Predictions of a model fitted to DFT:

compound & space group & theory & remark & predicted band-gap energy [eV] \\
\hline
HfRu3B2 & P6/mmm & ML-r2SCAN & - & 0.00 \\
holmium titanium zinc nitride (Ho3Ti10ZnN17) & Cm, #8 & ML-r2SCAN & 4f levels left out & 0.55 \\
samarium ruthenium boride (SmRuB) & Pbam, #55 & ML-r2SCAN & 4f levels left out & 0.00 \\
F6 Ge1 H1 Tl1 & I-4, #82 & ML-r2SCAN & - & 5.37 \\
Ca4 N5 Na4 Sc4 Sn1 & P4mm, #99 & ML-r2SCAN & - & 0.00 \\
Li2YCuP2 & P3m1 & ML-r2SCAN+rVV10 & - & 0.19 \\
Na4 Nd1 Np2 S8 Y1 & P2/m, #10 & ML-r2SCAN & 4f levels left out & 0.74 \\
Ga2 Si1 Zn2 & Cmmm, #65 & ML-r2SCAN & - & 0.00 \\